Surrogate-model predictions

With estimated HSE06, we obtain for Sc on Sr's site next to Zr on Sr's site in tetragonal SrTiO3 [I4/mcm] (remark: shallow levels aren't counted) a transition level above valence band (+3/+2) of 3.28 eV. With ML-HSE06, we obtain for the Zn(Si)-Al(Si) complex in β-Si3N4 [P63/m, #176] a binding energy (positive if they attract) (Al_Si(-1) + Zn_Si(-1) → Al_Si–Zn_Si(-2)) of -0.32 eV. Calculations on Sc on Zr's site next to Zn on Si's site in ZrSiO4 [I41/amd] with ML-predicted HSE06 yield a binding energy (positive if they attract) (Fermi level at the valence band's top) of 0.38 eV. Calculations on Cr migration by the vacancy mechanism in ZrN [Fm-3m] (rock-salt, on Zr's site, paired with a vacancy of Zr) with ML-predicted r²SCAN yield a migration barrier of 3.69 eV. Calculations on the C(i)-Cd(Hf) complex in monoclinic HfO2 [P21/c, #14] with ML-predicted HSE06 (remark: shallow levels aren't counted) yield a transition level below conduction band (+2/0) of 2.3 eV. Calculations on the O(i)-Ga(Hf) complex in HfZrO4 [Pc, #7] (an ordered alloy) with ML-HSE06 yield a binding energy (positive if they attract) (Ga_Hf(-1) + O_i(+2) → Ga_Hf–O_i(+1)) of 1.15 eV. Calculations on S on N's site next to interstitial Cl in wurtzite AlN [P63mc] with surrogate HSE06 yield a binding energy (positive if they attract) (between neutral defects) of 2.84 eV. With ML-estimated HSE06, we obtain for Se on Si's site next to interstitial F in diamond cubic Si [Fd-3m] (remark: shallow levels aren't counted) a transition level above valence band (+1/0) of 1.11 eV. Calculations on the Cd(Ga)-As(Ga) complex in hexagonal GaN with ML-estimated HSE06 yield a binding energy (positive if they attract) (Fermi level at the conduction band's bottom) of 0.25 eV. Calculations on the In(i)-Cu(i) complex in bixbyite In2O3 with ML-HSE06 (remark: shallow levels aren't counted) yield a transition level above valence band (+5/+4) of 0.67 eV. With ML-predicted HSE06, we obtain for the Si(O)-Cd(Be) complex in wurtzite BeO [P63mc, #186] a binding energy (positive if they attract) (Cd_Be(0) + Si_O(+6) → Cd_Be–Si_O(+6)) of 1.07 eV. Calculations on Na on In's site next to interstitial O in zinc-blende InP [F-43m] with ML-predicted HSE06 yield a binding energy (positive if they attract) (Na_In(-2) + O_i(0) → Na_In–O_i(-2)) of 0.3 eV.